Estimates for ideal, clean interfaces

ML-r2SCAN+rVV10 predicts that Sn(101) on top of RbHoO2(0001) (remark: this method failed a lab check: work of separation) has a W_sep of 0.45 J m⁻².
ML-r2SCAN+rVV10 predicts that Hf3AlN(010) on top of V2AlC(0001) has a W_sep of 4.36 J m⁻².